Machine-learning estimates, not calculations

Task: estimate the ML-estimated r2SCAN+rVV10 result for CsCl-type NdCd(100) on top of tetragonal CoGa3(001).
Answer: work of separation per unit area 3.03 J m⁻²

Q: What does ML-estimated r2SCAN+rVV10 give for Pm-3m ThRh3(100) on P6/mmm LaZn5(10-10)?
A: The work of separation per unit area is 4.52 J m⁻².

Task: estimate the ML-estimated r2SCAN+rVV10 result for hexagonal Co(0001) on top of C15 LuIr2(111).
Answer: work of separation per unit area 3.84 J m⁻²

Task: estimate the ML-estimated r2SCAN+rVV10 result for trigonal Sc2C(0001) on top of trigonal Ti2O(01-11).
Answer: work of separation per unit area 2.45 J m⁻²

Q: What does ML-estimated r2SCAN+rVV10 give for Pm-3n V3Sb(100) on P6222 NbGe2(10-10)?
A: The work of separation per unit area is 3.64 J m⁻².

Task: estimate the ML-estimated r2SCAN+rVV10 result for Pt(001) on V-ended V3Si(111) (A15 structure) (remark: this method has passed no lab check, and failed one on pairs that react).
Answer: interface separation energy 5.65 J m⁻²

Q: What does ML-estimated r2SCAN+rVV10 give for bcc Mo(110) on top of β-YSF(10-10) (remark: this method failed a lab check: work of separation)?
A: The work of separation per unit area is 1.28 J m⁻².

Task: estimate the ML-estimated r2SCAN+rVV10 result for Fm-3m Pd(111) on Pm-3m TmAu(111).
Answer: work of separation per unit area 3.78 J m⁻²

Q: What does ML-estimated r2SCAN+rVV10 give for hexagonal Ti(10-10) on top of orthorhombic BaI2(001) (remark: this method failed a lab check: work of separation)?
A: The work of separation per unit area is 0.93 J m⁻².

Task: estimate the ML-estimated r2SCAN+rVV10 result for Pm-3m NiAl(110) on R-3 CaSnO3(10-14) (remark: this method failed a lab check: work of separation).
Answer: work of separation per unit area 1.92 J m⁻²

Q: What does ML-estimated r2SCAN+rVV10 give for hexagonal Zr(10-11) on top of orthorhombic LaScO3(100) (remark: this method failed a lab check: work of separation)?
A: The work of separation per unit area is 2.14 J m⁻².

Q: What does ML-estimated r2SCAN+rVV10 give for cubic NiMnSb(100) on top of hexagonal LaGa2(10-12)?
A: The work of separation per unit area is 2.61 J m⁻².

Task: estimate the ML-estimated r2SCAN+rVV10 result for tetragonal Ta2Se(001) on top of cubic Li3Sb(100) (remark: this method failed a lab check: work of separation).
Answer: work of separation per unit area 0.56 J m⁻²

Task: estimate the ML-estimated r2SCAN+rVV10 result for a Zn(0001) coating on Al2O3(11−20) (corundum type) (remark: this method failed a lab check: a work of adhesion's change between two substrates).
Answer: interface separation energy 0.67 J m⁻²

Task: estimate the ML-estimated r2SCAN+rVV10 result for tetragonal Hf2Ge(112) on top of trigonal MgCl2(0001) (remark: this method failed a lab check: work of separation).
Answer: work of separation per unit area 0.34 J m⁻²

Task: estimate the ML-estimated r2SCAN+rVV10 result for tetragonal MnIr(112) on top of cubic ScB12(110).
Answer: work of separation per unit area 4.64 J m⁻²

Q: What does ML-estimated r2SCAN+rVV10 give for cubic Ba3SnO(100) on top of cubic LaCd(110)?
A: The work of separation per unit area is 1.34 J m⁻².

Task: estimate the ML-estimated r2SCAN+rVV10 result for fluorite-type NiSi2(110) on top of bcc Mo(110).
Answer: work of separation per unit area 4.38 J m⁻²

Q: What does ML-estimated r2SCAN+rVV10 give for L12 Ni3Si(110) on top of cubic MgTe2(110) (remark: this method failed a lab check: work of separation)?
A: The work of separation per unit area is 2.4 J m⁻².

Task: estimate the ML-estimated r2SCAN+rVV10 result for hexagonal Mg(10-10) on top of orthorhombic SrSn(010).
Answer: work of separation per unit area 1.04 J m⁻²

Task: estimate the ML-estimated r2SCAN+rVV10 result for hexagonal NbSi2(10-10) on top of WC-type ZrTe(10-10).
Answer: work of separation per unit area 1.38 J m⁻²

Q: What does ML-estimated r2SCAN+rVV10 give for B2 HoMg(110) on top of cubic TaN(100)?
A: The work of separation per unit area is 2.61 J m⁻².

Task: estimate the ML-estimated r2SCAN+rVV10 result for a NiAl(110) coating on rock salt-structured NbC(001) (remark: this method has passed no lab check, and failed one on pairs that react).
Answer: interface separation energy 2.19 J m⁻²

Q: What does ML-estimated r2SCAN+rVV10 give for hexagonal LaCu2(10-11) on top of trigonal Cs2PtC2(10-10) (remark: this method failed a lab check: work of separation)?
A: The work of separation per unit area is 0.36 J m⁻².